SnAsPH$_{18}$N$_{10}$ (C2/c, monoclinic)
functional: ML-r2SCAN+rVV10
m$_{h}$*: 6.0 mₑ